These calculated values have been blurred a little, so none is exact

| crystal | space group | system | method | remark | result |
|---|---|---|---|---|---|
| theta-Al₂O₃ | - | aluminum-site vacancy neighboring a gallium atom occupying an aluminum lattice site | approximate HSE06 | - | binding energy (positive if they attract) (between neutral defects) 0.13 eV |
| monoclinic HfO₂ | - | sulfur atom occupying an oxygen lattice site neighboring a fluorine atom occupying an oxygen lattice site | approximate HSE06 | a level of F_O–S_O may be missing | binding energy (positive if they attract) (F_O(+1) + S_O(0) → F_O–S_O(+1)) 0.21 eV |
| 4H-SiC | P63mc | N on C's site next to O on C's site | approximate HSE06 | - | binding energy (positive if they attract) (N_C(+1) + O_C(+2) → N_C–O_C(+3)) -0.94 eV |
| GaN | - | magnesium atom occupying a gallium lattice site neighboring an indium atom occupying a gallium lattice site | approximate HSE06 | a level of In_Ga–Mg_Ga(0) may be missing | binding energy (positive if they attract) (In_Ga(0) + Mg_Ga(0) → In_Ga–Mg_Ga(0)) 0.53 eV |